# Learned estimates of DFT results for materials that may not exist (not first-principles results)

Crystal & Method & Remark & Electron Schottky barrier [eV] \\
\hline
La$_3$In/InAs(110) metal-semiconductor junction & ML-r2SCAN with HSE06 band edges & this method failed a lab check & -0.54 \\